Properties predicted by machine learning for known or invented materials (not simulated directly).

With ML-DFT-HSE06, we obtain for hexagonal LiBaSb [P6_3/mmc] an electronic permittivity of 8.5.
Calculations on tetragonal Ca5BiP2 [I4/mcm] with ML-DFT-HSE06 yield an electronic permittivity of 9.6.